Estimated by a model fitted to DFT

I4/mmm VNi3(101) on Fm-3m NaCl(100) by ML-estimated r2SCAN+rVV10 (remark: this method failed a lab check: work of separation) → work of interfacial separation 1 J m⁻²
hexagonal Nb₂AlC(0001)/cubic ZrN(100) stack by ML-estimated r2SCAN+rVV10 → work of interfacial separation 2.7 J m⁻²
2H delafossite AgAlO₂(101̄0)/tetragonal Cu₂ZnGeSe₄(101) stack by ML-estimated r2SCAN+rVV10 → work of interfacial separation 0.7 J m⁻²
α-W(100)/hexagonal TaSi₂(101̄0) stack by ML-estimated r2SCAN+rVV10 → work of interfacial separation 5.3 J m⁻²
Fm-3m Co(110) on I-42d AgGaSe2(101) by ML-estimated r2SCAN+rVV10 (remark: this method failed a lab check: work of separation) → work of interfacial separation 2.2 J m⁻²
V(110) in contact with SnO(001) by ML-estimated r2SCAN+rVV10 (remark: this method failed a lab check: a work of adhesion's change between two substrates) → work of separation (WoS) 1.6 J m⁻²
monoclinic Ir₄Si₅(001)/chalcopyrite MgGeAs₂(100) stack by ML-estimated r2SCAN+rVV10 (remark: this method failed a lab check: work of separation) → work of interfacial separation 2.1 J m⁻²
cubic LaPt₂(110)/hexagonal ZnO(112̄0) stack by ML-estimated r2SCAN+rVV10 (remark: this method failed a lab check: work of separation) → work of interfacial separation 2.1 J m⁻²
trigonal Mg₃Sb₂(101̄1)/trigonal CaMg₂Bi₂(0001) stack by ML-estimated r2SCAN+rVV10 → work of interfacial separation 0.9 J m⁻²
Fm-3m LuS(100) on P-3m1 Rb2PtC2(10-10) by ML-estimated r2SCAN+rVV10 (remark: this method failed a lab check: work of separation) → work of interfacial separation 0.2 J m⁻²
trigonal SrMg₂Bi₂(101̄1)/cubic BaSe(100) stack by ML-estimated r2SCAN+rVV10 → work of interfacial separation 0.7 J m⁻²
F-43m CuBr(100) on Pnnm FeP2(101) by ML-estimated r2SCAN+rVV10 → work of interfacial separation 1 J m⁻²
tetragonal CuAl₂(110)/trigonal GeO₂(101̄1) stack by ML-estimated r2SCAN+rVV10 (remark: this method failed a lab check: work of separation) → work of interfacial separation 2.1 J m⁻²
orthorhombic RuB₂(001)/orthorhombic AlTaO₄(010) stack by ML-estimated r2SCAN+rVV10 (remark: this method failed a lab check: work of separation) → work of interfacial separation 1.6 J m⁻²
Pmmn RuB2(110) on Fm-3m RbF(100) by ML-estimated r2SCAN+rVV10 (remark: this method failed a lab check: work of separation) → work of interfacial separation 0.7 J m⁻²
tetragonal CoPt(001)/tetragonal TiSb₂(110) stack by ML-estimated r2SCAN+rVV10 → work of interfacial separation 3.6 J m⁻²